Estimates, from a fitted model

Columns: ML-estimated ionization energy [eV]; ML-estimated band gap [eV]; ML-estimated shear modulus G [GPa]; ML-estimated heat of formation [eV atom⁻¹]; ML-estimated room-temperature thermal conductivity [W/(m K)]
Cs$_3$Tm$_2$Br$_9$, 6.7, 5.3, 8.1, -2.2, 0.51
ScP0.97F0.03S4, 6.9, 2.5, 15.3, -1.1, 2.89
MgCoSe$_{0.5}$Ti$_{0.5}$F, 4.9, 0.8, 56, -1.8, 4.83
BaFeSF, 4.4, 1.7, 31.6, -2.3, 2.34
MgCd(OCN)4, 7.7, 5.0, 18.7, -0.8, 2.78
Mg3Ag12Ge4O17, 6.5, 2.0, 19.9, -1.2, 1.19
AgF$_{20}$Sr$_3$Zr$_3$, 8.1, 4.0, 22.7, -3.8, 1.09
SrHgBr$_4$, 8.0, 3.5, 8.8, -1.5, 0.439
Cu$_3$Bi$_{0.95}$As$_{0.05}$S$_3$, 5.0, 1.4, 14.3, -0.30, 0.55
CH$_5$N$_2$GeBr$_3$, 6.5, 3.0, 5.9, -0.42, 1.20
Ge$_2$OS, 5.8, 1.9, 21.3, -0.8, 2.51
ZrS$_{0.99}$Se$_{1.01}$, 6.5, 1.4, 24.8, -1.6, 6.5
CsBr$_{0.99}$H$_{0.01}$ (P6$_3$mc, #186), 6.7, 7.0, 8.0, -2.1, 0.79
Cu$_3$Sb$_{0.9}$In$_{0.1}$S$_3$, 5.1, 1.4, 13.7, -0.32, 0.62
Sr$_3$Mg$_2$O$_7$F$_2$, 5.8, 4.6, 47.8, -2.7, 2.28
LiCSN, 7.6, 5.3, 7.3, -0.39, 3.89